Surrogate-model predictions

I4/m XeIF7(001)/I4_1/a SrMoO4(001) stack
functional: estimated r²SCAN+rVV10
work of separation per unit area: 0.22 J m⁻²

Immm Ti3B4(001)/P4_2/mmc PtS(110) stack
functional: estimated r²SCAN+rVV10
remark: this method failed a lab check: work of separation
work of separation per unit area: 3.81 J m⁻²

R-3m Bi4Se3(0001)/Cmcm FeAl6(001) stack
functional: estimated r²SCAN+rVV10
work of separation per unit area: 1.08 J m⁻²

Pm-3m LaSn3(111)/Pm-3m TiTc(111) stack
functional: estimated r²SCAN+rVV10
work of separation per unit area: 3.02 J m⁻²